Estimated by a model fitted to DFT

Within ML-predicted r²SCAN+rVV10, cubic CsF(110) covered by fcc Cu(111) (remark: this method failed a lab check: work of separation) is found to have a work of separation per unit area of 0.4 J m-2.

R-3m LiCoO2(0001) on Pnma LaGaO3(110) was studied in ML-predicted r²SCAN+rVV10, where its work of separation per unit area equals 1.7 J m-2.

Within ML-predicted r²SCAN+rVV10, tetragonal Co2B(101) covered by cubic V3Ge(111) is found to have a work of separation per unit area of 4.7 J m-2.

hexagonal Zr5Si3(0001) covered by hexagonal NbSi2(0001) was studied in ML-predicted r²SCAN+rVV10, where its work of separation per unit area equals 3.8 J m-2.